Machine-learning estimates, not calculations

[ML-predicted r²SCAN+rVV10] cubic LuPd(110)/tetragonal V5Si3(101): work of separation = 3.3 J/m²
[ML-predicted r²SCAN+rVV10] trigonal MgBr2(0001)/rhombohedral KLaS2(0001): work of separation = 0.18 J/m²
[ML-predicted r²SCAN+rVV10] cubic TmMg(100)/trigonal Sm2O2S(01-11) (remark: this method failed a lab check: work of separation): work of separation = 2.18 J/m²
[ML-predicted r²SCAN+rVV10] Fm-3m ThGe(100) on P42/mnm SnO2(100) (remark: this method failed a lab check: work of separation): work of separation = 1.86 J/m²
[ML-predicted r²SCAN+rVV10] hexagonal Ta2AlC(0001)/β′-NbRu(110): work of separation = 5.7 J/m²
[ML-predicted r²SCAN+rVV10] Ta(110) in contact with Ta-terminated TaN(0001) (tungsten carbide type) (remark: this method has passed no lab check, and failed one on pairs that react): work of separation = 5.65 J/m²
[ML-predicted r²SCAN+rVV10] hexagonal WS2(0001)/rhombohedral MgB9N(0001): work of separation = 0.42 J/m²
[ML-predicted r²SCAN+rVV10] La(111) on Ti-ended Ti2AlC(0001) (211 MAX structure) (remark: this method has passed no lab check, and failed one on pairs that react): work of separation = 2.77 J/m²